# Approximate values from a learned model for known or invented materials

[ML-DFT (r2SCAN)] SrAg2SnS4 (I222): elastic constant (C44) = 14.4 GPa